Estimates for ideal, clean interfaces

Formula	Theory	Remark	Work of separation [J m⁻²]
Sn (100)/CaZrO3 (001) (orthorhombic perovskite type)	estimated r²SCAN+rVV10	this method failed a lab check: a work of adhesion's change between two substrates	0.7
Fd-3m TiW(111) [bcc (111)] on R-3m KHoS2(10-14)	estimated r²SCAN+rVV10	this method failed a lab check: work of separation	1.8
orthorhombic BaMgF4 (010)/cubic MgAl2O4 (110) stack	estimated r²SCAN+rVV10	-	1
bcc Mo (110)/C15 LuIr2 (100) stack	estimated r²SCAN+rVV10	-	4.7
hexagonal Nb3S4 (11-20)/rhombohedral PtTe (0001) stack	estimated r²SCAN+rVV10	-	0.4
hexagonal Co (0001)/hexagonal MgTe (10-10) stack	estimated r²SCAN+rVV10	this method failed a lab check: work of separation	1.1
orthorhombic Pd7Se4 (110)/tetragonal RbAlF4 (100) stack	estimated r²SCAN+rVV10	this method failed a lab check: work of separation	0.5
bcc Na (100)/cubic ZrRh3 (100) stack	estimated r²SCAN+rVV10	-	1.5